| Formula | Symmetry | Method | C11 [GPa] |
|---|---|---|---|
| CeMn4Te9S3 | P-1, no. 2 | ML-r2SCAN | 54 |